Calculated results with some random noise added

approximate HSE06 run on bulk 2H-WSe2, phosphorus at a selenium site next to rhenium replacing a tungsten atom (remark: the donor level of Re_W is probably too deep) finished: binding energy of the 0 complex = 0.51 eV
approximate HSE06 run on monoclinic ZrO2, Ga_Zr-Nb_Zr complex finished: charge-conserving binding energy for Ga_Zr(-1) + Nb_Zr(+1) → Ga_Zr–Nb_Zr(0) = 0.75 eV